README: all listed values are machine-learned estimates of what the stated method would give and should not be cited as calculations or measurements. Some random noise has been added.

The surrogate r²SCAN result for the segregation energy per atom (most stable interface position minus a position inside the semiconductor) of the Al_i defect at the junction of amorphous ErLaO3 and Si(100) (remark: an idealized interface; a learned potential made the glass) is -2.8 eV.
The surrogate r²SCAN data give the dopant segregation energy (positive if the dopant prefers the semiconductor interior to every interface site) for interstitial fluorine at the plane of contact between Nb3In (relaxed from COD 1538629) and Si(111) (remark: an idealized interface) as -1.0 eV.
Checked the surrogate r²SCAN segregation energy (dopant energy at the best interface site minus that inside the semiconductor) for TiAl2 on Si(100) with a single tungsten interstitial at the interface (remark: an idealized interface) and got -2.8 eV.
For an extra ruthenium atom between lattice sites at the boundary between Si(100) and a film of Ga (remark: an idealized interface), surrogate r²SCAN gives the bulk-to-interface segregation energy as -1.5 eV.
For an interface between CaAl2 and Si(111) containing the ruthenium interstitial (remark: an idealized interface), surrogate r²SCAN gives the solute segregation energy (energy with the dopant at its preferred interface site less that with it in the semiconductor) as -2.1 eV.
